Machine-learning estimates, not calculations

According to ML-predicted r2SCAN+rVV10, cubic CdSe(110)/monoclinic Cu2GeS3(010) has a work of separation of 0.39 J/m².

According to ML-predicted r2SCAN+rVV10, orthorhombic HfGe2(001)/cubic Si(100) (remark: this method failed a lab check: work of separation) has a work of separation of 2.52 J/m².

According to ML-predicted r2SCAN+rVV10, P63/mmc Dy(0001) on Fm-3m HfO2(110) (remark: this method failed a lab check: work of separation) has a work of separation of 2.17 J/m².

At the ML-predicted r2SCAN+rVV10 level, cubic Ba3SnO(110)/cubic ScB12(110) shows a work of separation of 1.88 J/m².